Estimates for ideal, clean interfaces

orthorhombic RbO(011) covered by δ-Ni2Si(101) by ML-r2SCAN+rVV10 (remark: this method failed a lab check: work of separation) → separation work 0.67 J m-2
Fm-3m Ag(111) on Fm-3m Co2MnAl(111) by ML-r2SCAN+rVV10 → separation work 2.81 J m-2
cubic KBr(110) covered by fcc Cu(111) by ML-r2SCAN+rVV10 (remark: this method failed a lab check: work of separation) → separation work 0.42 J m-2
trigonal ZrS2(0001) covered by rhombohedral SrSn2As2(0001) by ML-r2SCAN+rVV10 (remark: this method failed a lab check: work of separation) → separation work 0.35 J m-2